Estimated by a model fitted to DFT

HfZrO4 (space group Pc), complex of fluorine on the oxygen site and an extra, interstitial cobalt atom, an ordered alloy / ML-estimated HSE06 (remark: shallow levels aren't counted) / -2/-3 charge-state transition energy above the VBM 5.57 eV
2H-AlN, nearest-neighbour configuration of substitutional W on the Al site and one Ge atom in place of a host Al atom / ML-predicted HSE06 / binding energy (positive if they attract) (Ge_Al(+1) + W_Al(+1) → Ge_Al–W_Al(+2)) -0.45 eV